crystal & theory & remark & E$_{form}$ [eV atom⁻¹] \\
\hline
a-Ga$_{0.44}$Ge$_{0.22}$Si$_{0.08}$S$_{0.26}$ & ML-r2SCAN+D3 & a learned potential made the glass & -0.34 \\
a-Al$_{0.44}$Si$_{0.34}$Ta$_{0.22}$O$_{1.89}$ & ML-DFT-r2SCAN & a learned potential made the glass & -2.99 \\
a-Si$_{0.85}$Ta$_{0.15}$O$_{2.075}$ & ML-DFT-r2SCAN & a learned potential made the glass & -2.93 \\
a-GaTaAlO$_{x}$N$_{y}$ (Ga:Ta:Al = 66:25:9, O:N = 80:20) & ML-DFT-r2SCAN & a learned potential made the glass & -2.18 \\
a-SiLaO$_{x}$N$_{y}$ (Si:La = 95:5, O:N = 75:25) & ML-DFT-r2SCAN & a learned potential made the glass & -2.40 \\
a-Al$_{0.47}$Sr$_{0.4}$Si$_{0.1}$Zr$_{0.03}$O$_{1.365}$ & ML-DFT-r2SCAN & a learned potential made the glass & -3.20 \\
a-SiTaO$_{x}$N$_{y}$ (Si:Ta = 55:45, O:N = 72:28) & ML-DFT-r2SCAN & a learned potential made the glass & -2.30 \\
amorphous La49Si44Au7 oxide & ML-DFT-r2SCAN & a learned potential made the glass & -3.27 \\
a-Si$_{0.77}$Sc$_{0.23}$O$_{1.885}$ & ML-DFT-r2SCAN & a learned potential made the glass & -3.06 \\
a-Si$_{0.56}$Sc$_{0.28}$La$_{0.1}$Mg$_{0.06}$O$_{1.75}$ & ML-DFT-r2SCAN & a learned potential made the glass & -3.22 \\
amorphous Si75Ta25 oxynitride with 36% N & ML-DFT-r2SCAN & a learned potential made the glass & -2.13 \\
a-YGeO$_{x}$N$_{y}$ (Y:Ge = 66:34, O:N = 61:39) & ML-DFT-r2SCAN & a learned potential made the glass & -2.40 \\
amorphous Ga6Sb5Te63S26 & ML-r2SCAN+D3 & a learned potential made the glass & -0.04 \\
a-Ge$_{0.3}$As$_{0.36}$Te$_{0.12}$Se$_{0.22}$ & ML-r2SCAN+D3 & a learned potential made the glass & 0.02 \\
a-Si$_{0.17}$Te$_{0.83}$ & ML-r2SCAN+D3 & a learned potential made the glass & 0.07 \\
a-Al$_{0.52}$Ti$_{0.33}$Si$_{0.15}$O$_{1.74}$ & ML-DFT-r2SCAN & a learned potential made the glass & -3.06 \\
a-Ge$_{0.34}$As$_{0.12}$Se$_{0.54}$ & ML-r2SCAN+D3 & a learned potential made the glass & -0.12 \\
a-SiAlYO$_{x}$N$_{y}$ (Si:Al:Y = 67:25:8, O:N = 63:37) & ML-DFT-r2SCAN & a learned potential made the glass & -2.26 \\
amorphous Ta79Y12Ti9 oxynitride with 38% N & ML-DFT-r2SCAN & a learned potential made the glass & -2.13 \\
a-As$_{0.23}$S$_{0.77}$ & ML-r2SCAN+D3 & a learned potential made the glass & 0.01 \\
a-SiAlO$_{x}$N$_{y}$ (Si:Al = 89:11, O:N = 90:10) & ML-DFT-r2SCAN & a learned potential made the glass & -2.70 \\
amorphous As oxynitride with 23% N & ML-DFT-r2SCAN & a learned potential made the glass & -1.42 \\
a-Ti$_{0.23}$Te$_{0.15}$Se$_{0.62}$ & ML-r2SCAN+D3 & a learned potential made the glass & -0.55 \\
a-Si$_{0.12}$Te$_{0.68}$Se$_{0.2}$ & ML-r2SCAN+D3 & a learned potential made the glass & 0.00 \\